## Ba2N2Te (space group C2/c), O on N's site
ML-HSE06 results
remark: further charges may be stable
(+1/0) donor level above the valence band: 0.7 eV

## Hg₂GeO₄ (space group Fddd), H in an interstitial position
ML-DD-RSH-CAM results
remark: further charges may be stable
(+1/0) donor level above the valence band: 3.3 eV

## Zn₂GaO₂N (space group Cmc2₁), C-on-N substitution
ML-r2SCAN with HSE06 band edges results
remark: further charges may be stable
(+1/0) donor level above the valence band: 0.8 eV

## MgZnSe₂ (space group Cm), Nb-on-Mg substitution
ML-r2SCAN+rVV10 with HSE06 band edges results
remark: further charges may be stable
(+1/0) donor level above the valence band: 1.8 eV

## CaFeSiO₅ (space group C2/c), P-on-Si substitution
ML-DD-RSH-CAM results
remark: further charges may be stable
(+1/0) donor level above the valence band: 2.4 eV

## K₂PdAu₂F₁₀ (space group Cm), F vacancy defect
ML-r2SCAN with HSE06 band edges results
remark: further charges may be stable
(+1/0) donor level above the valence band: 1.1 eV

## CaInF₅ (space group C2/c), Al-on-In substitution
ML-HSE06 results
remark: further charges may be stable
(+1/0) donor level above the valence band: 1.6 eV

## CaSb₂O₆ (space group P3̄1m), Te-on-Sb substitution
ML-r2SCAN with HSE06 band edges results
remark: further charges may be stable
(+1/0) donor level above the valence band: 3.8 eV